These calculated values have been blurred a little, so none is exact

With approximate HSE06, we obtain for interstitial N in monoclinic HfO2 (remark: N_i can rearrange into a lower defect) a +1/0 thermodynamic level (from VBM) of 2.32 eV.